TaNbO5 (P21/c) by ML-r2SCAN -> static dielectric constant ε0 43.2
TiP3O9 (Cc) by ML-r²SCAN+U and HSE06 -> static dielectric constant ε0 6.11
YGeF7 (P21) by ML-r2SCAN -> static dielectric constant ε0 6.6
Ga3In2As5 (C2) by ML-HSEsol -> static dielectric constant ε0 13.7